We used a machine-learned model to estimate what the named method would give for every value below; these are not calculations or measurements. Some random noise has been added.

ML-predicted r2SCAN interfacial dopant segregation energy for the N_Ge substitutional defect in the interfacial region of PtGa2/Ge(111) (remark: an idealized interface): -0.30 eV.
For the amorphous SiO2/SiGe3(001) interface with an interstitial Na atom (remark: an idealized interface; a learned potential made the glass), the interface segregation energy at the ML-predicted r2SCAN level of theory is -3.4 eV.
Checked the ML-predicted r2SCAN segregation energy (energy change on moving the dopant from inside the semiconductor to its most stable interface site) for Ni2Ge on Si(110) with the Pt_i defect at the interface (remark: an idealized interface) and got -2.69 eV.
What does ML-predicted r2SCAN give for the segregation energy per dopant atom of an extra Hf atom between lattice sites placed at the ZrVSi-on-SiGe(110) interface (remark: an idealized interface)? -2.99 eV.
